Estimates, from a fitted model

Each compound, then its ML-estimated stiffness coefficient C44 [gigapascals]
iron aluminum nickel germanide (Fe23Al21.85Ni54Ge1.15) 121
Tl6Te3PbBr20 9.2
SbF5 10.1
CrAuNi intermetallic 74
Y5Rh3 19.0
TiGa2 intermetallic 73
Ag0.98Cu0.02 intermetallic 47.9
NbVClBr2 13.4